an ML model of the study of a defect (r2SCAN+rVV10, against HSE06's band edges, with one trapped carrier's self-interaction removed) predicts that Al on Br's site in NaBr [P63mc] (remark: further charges may be stable) has an E$_{form}$ (mid-gap Fermi level, growth conditions favoring the defect) of 2.89 eV. ML-DFT-r2SCAN predicts that the (10-2) surface of HfGe$_{3}$O$_{8}$ [P-1, no. 2] (from the bulk band edges) has an ionization potential (IP) of 7.91 eV. ML-DFT-HSE06 predicts that Ca$_{2}$WTeO$_{8}$ [P2, no. 3] has a high-frequency dielectric constant ε$_{∞}$ of 3.49. ML-DFT-r2SCAN predicts that V$_{2}$NiPd$_{6}$ [Fmmm, no. 69] (remark: without LO-TO splitting) has a highest-frequency Γ mode without LO–TO splitting of 252 cm⁻¹. ML-HSE06+SOC gives the junction between Hg$_{0.5625}$Zn$_{0.4375}$S$_{0.9375}$Te$_{0.0625}$ and InAs on a (001) In$_{0.625}$Al$_{0.375}$P substrate (remark: this method failed a lab check) a valence band offset of the first layer with respect to the second layer of -0.97 eV. ML-DFT-r2SCAN gives amorphous Zr$_{51}$Ta$_{26}$Al$_{23}$ (remark: a learned potential made the glass; the modulus is about 15% above a fully relaxed glass's) a Young's modulus E of 100 GPa. ML-HSE06+SOC predicts that Si0.4375Ge0.5625/Si0.125Ge0.875 on Al0.4375Ga0.5625As(110) (remark: this method failed a lab check) has a conduction band offset of the second layer with respect to the first layer of 0.09 eV. ML-DD-RSH-CAM gives P vacancy in InGa3P4 [P-43m] (remark: further charges may be stable) an E(-/0) - E$_{VBM}$ of 1.30 eV.